Rough figures, taken from calculations and perturbed at random.

What does approximate r2SCAN+rVV10 with HSE06 band edges give for the conduction-band offset (SnSb₂Te₄ minus Li₂Se) of Li₂Se(111) with a SnSb₂Te₄(0001) overlayer? -2.6 eV.
The approximate r2SCAN+rVV10 with HSE06 band edges value of the ΦBp for a Rh(100) contact to Cu₂CdSnTe₄(001) (remark: this method failed a lab check: a barrier's change between two metals on one substrate) is -0.4 eV.
With exchange and correlation described by approximate DFT (r2SCAN), the unrelaxed Wad for the crystalline Rh₃Pt/HfO₂ interface, interfacial oxygen 4.5 nm⁻² (remark: a learned potential made the glass) is about 1.41 J m-2.
The predicted energy barrier for three-dimensional migration for diffusion of silicon-site aluminum via silicon vacancies in 3C-silicon carbide (doubly negative, unpaired electrons: 3) (remark: The lowest form has the vacancy as far from the guest as the definition allows, so they may repel, and be kept together only by the definition; If the spin changes on the way, to 1 unpaired electrons, the barrier in r2SCAN could be as low as 3.68 eV; If the spin changes on the way, to 1 unpaired electrons, the barrier in HSE06 could be as low as 3.61 eV), using approximate DFT (r2SCAN), is about 3.89 eV.
We report the approximate r2SCAN+rVV10 with HSE06 band edges valence-band offset (Rb₂TeCl₆ minus Ba₂ZnBi₂) for Ba₂ZnBi₂(010) with a Rb₂TeCl₆(100) overlayer as about -3.42 eV.
Within approximate hybrid DFT (HSE06), the energy barrier for three-dimensional migration for interstitial copper (Cuᵢ) diffusion in bixbyite indium(III) oxide (doubly positive, unpaired electrons: 1) comes to about 0.84 eV.
If you need the Eb (Nb_Zr⁺¹ + Fᵢ⁻¹ ⇌ (Nb_Zr–Fᵢ)⁰, > 0 is attractive) for Nb on Zr's site next to interstitial F in monoclinic ZrO2 (P21/c) (remark: Nb_Zr–F_i can rearrange into a lower defect; F_i can rearrange into a lower defect), approximate hybrid DFT (HSE06) gives about 0.74 eV.
